Learned estimates of DFT results for real and hypothetical materials.

We ran ML-r²SCAN with HSE06 band edges on a substitutional Sn impurity at the Bi site (SnBi) in bismuth antimonate (C2/c, No. 15) (in the growth environment that most promotes this defect) (remark: further charges may be stable) and found that its formation energy with the Fermi level at midgap is 1.72 eV. We ran ML-r²SCAN+U on Fe18IrO29Te2 (P3m1, No. 156) and found that its mh* is 8.7 m0. When the (10-1) surface of Y2AuGe2 (C2/m) is calculated with an ML model of the study of adsorption in HSE06+D4 (starting from r²SCAN's structures), the hydrogen adsorption energy E_ads at the HSE06-D4 level is -0.31 eV. When KRb2S3Sc3Se3 (P-42_1m, No. 113) is calculated with ML-r²SCAN+rVV10, the E_f is -1.91 eV/atom.